Machine-learning estimates, not calculations

When hexagonal niobium diselenide (0001)/cubic potassium chloride (100) is calculated with ML-estimated r²SCAN+rVV10 (remark: this method failed a lab check: work of separation), the work of separation is 0.3 J/m^2.
When Cmcm ZrGe2(010) on R-3m Sb2Te3(0001) is calculated with ML-estimated r²SCAN+rVV10 (remark: this method failed a lab check: work of separation), the work of separation is 1.2 J/m^2.
We ran ML-estimated r²SCAN+rVV10 on AgMg(110) bonded to rock salt-type magnesium oxide (110) (remark: this method failed a lab check: a work of adhesion's change between two substrates) and found that its work of separation is 1.7 J/m^2.
When cubic iridium(100)/rhombohedral yttrium oxyfluoride (0001) is calculated with ML-estimated r²SCAN+rVV10 (remark: this method failed a lab check: work of separation), the work of separation is 0.5 J/m^2.
When monoclinic molybdenum dioxide (100)/CsCl-type HoRh(110) is calculated with ML-estimated r²SCAN+rVV10, the work of separation is 2.4 J/m^2.
When cubic lanthanum monotelluride (100)/cubic barium telluride (100) is calculated with ML-estimated r²SCAN+rVV10 (remark: this method failed a lab check: work of separation), the work of separation is 0.5 J/m^2.
We ran ML-estimated r²SCAN+rVV10 on face-centered cubic platinum(100)/cubic Co$_2$MnSi(110) and found that its work of separation is 4.7 J/m^2.
When Fm-3m Ir(100) on R-3m Ti5Al2C3(0001) is calculated with ML-estimated r²SCAN+rVV10, the work of separation is 6.8 J/m^2.
We ran ML-estimated r²SCAN+rVV10 on yellow thallium iodide (111)/orthorhombic calcium chloride (100) and found that its work of separation is 0.2 J/m^2.
We ran ML-estimated r²SCAN+rVV10 on hexagonal Sc$_5$Si$_3$(0001)/cubic potassium oxide (111) (remark: this method failed a lab check: work of separation) and found that its work of separation is 1.8 J/m^2.
We ran ML-estimated r²SCAN+rVV10 on Fd-3m Si(100) on I-4 ZnAl2Se4(001) and found that its work of separation is 0.9 J/m^2.
When tetragonal ditantalum boride (001)/tetragonal zinc diphosphide (001) is calculated with ML-estimated r²SCAN+rVV10 (remark: this method failed a lab check: work of separation), the work of separation is 2.3 J/m^2.
We ran ML-estimated r²SCAN+rVV10 on Fm-3m TiN(100) on P213 FeSi(110) (remark: this method failed a lab check: work of separation) and found that its work of separation is 2 J/m^2.
We ran ML-estimated r²SCAN+rVV10 on tetragonal Zr$_3$Si(100)/cubic cesium lead fluoride (100) (remark: this method failed a lab check: work of separation) and found that its work of separation is 1.7 J/m^2.
We ran ML-estimated r²SCAN+rVV10 on 1T-PtTe$_2$(0001)/bcc chromium(100) and found that its work of separation is 1.6 J/m^2.
We ran ML-estimated r²SCAN+rVV10 on hexagonal technetium(0001)/cubic K$_2$Pt(111) (remark: this method failed a lab check: work of separation) and found that its work of separation is 0.7 J/m^2.